ML-r2SCAN predicts that the (110) face of tetragonal LiIr$_{2}$O$_{6}$ [P4$_{2}$/mnm, tetragonal] has an E$_{vac}$ − E$_{F}$ of 6.6 eV. an ML model of a dielectric-dependent hybrid + spin-orbit coupling gives PbHfO$_{3}$/Sr$_{0.5}$Ca$_{0.5}$Sn$_{0.25}$Ti$_{0.75}$O$_{3}$ on K$_{0.5}$Ag$_{0.5}$NbO$_{3}$(001) (remark: this method failed a lab check) a barrier height for electrons going from PbHfO$_{3}$ to Sr$_{0.5}$Ca$_{0.5}$Sn$_{0.25}$Ti$_{0.75}$O$_{3}$ of -0.1 eV. ML-r2SCAN+rVV10 predicts that monoclinic CsSc$_{10}$Ti$_{4}$S$_{24}$ [P2/m, monoclinic] has an estimated energy gap of 0.0 eV. ML-r2SCAN predicts that cubic Y$_{10}$CuNi$_{2}$Te$_{8}$ [Fd$\bar{3}$m, cubic] has an incompressibility of 61 GPa. ML-r2SCAN predicts that the (010) face of monoclinic La$_{5}$Se$_{6}$Pd$_{2}$ [P2$_{1}$, monoclinic] has a surface energy γ of 0.7 J/m2. ML-r2SCAN predicts that the (001) surface of PrRhIn4 [Cmcm] has an E$_{vac}$ − E$_{F}$ of 3.9 eV. an ML model of the study of a defect (r2SCAN, against HSE06's band edges) predicts that H$_{i}$ in triclinic BiNbO$_{4}$ [P$\bar{1}$, triclinic] (remark: further charges may be stable) has a defect formation energy at mid-gap under the most favorable growth conditions of 0.2 eV. ML-r2SCAN gives hexagonal SrHgZn [P$\bar{6}$2m, hexagonal] a plasma energy of 4.1 eV. ML-HSE06 + spin-orbit coupling gives MgS0.3125Te0.6875/In0.375Ga0.625As on InP(001) (remark: this method failed a lab check) a barrier height for electrons going from MgS$_{0.3125}$Te$_{0.6875}$ to In$_{0.375}$Ga$_{0.625}$As of -1.2 eV. ML-r2SCAN with HSE06 band edges predicts that Be$_{U}$ in tetragonal K$_{2}$UO$_{4}$ [I4/mmm, tetragonal] (remark: further charges may be stable) has a (-/0) defect level above the top of the valence band of 1.5 eV. ML-r2SCAN+rVV10 predicts that the K(110)–WO$_{2}$(100) (tugarinovite structure) interface (remark: this method failed a lab check) has a work of separation of 1.2 J/m2. ML-r2SCAN+rVV10 predicts that R$\bar{3}$m MgCN$_{2}$(01$\bar{1}$2) covered by Pm$\bar{3}$m YB$_{6}$(111) (remark: this method failed a lab check) has a work of separation of 0.6 J/m2.